Neural-network predictions for real and hypothetical materials (not simulated directly):

ordered Mg₀.₂₅Cd₀.₅Zn₀.₂₅O (Imma, #74) by ML-G0W0 with spin-orbit coupling → predicted energy band gap 2.15 eV